crystal, functional, ΔE_v (film relative to the substrate) [eV]
"KI(100) (Fm-3m)/BaSnO₃(110) (Pm-3m) interface, lattice match 4", ML-r2SCAN+rVV10 with HSE06 band edges, 1.1
"Fm-3m GeTe(100) on Cmcm Sr2Ta2O7(010), fit 2", ML-r2SCAN+rVV10 with HSE06 band edges, 3.5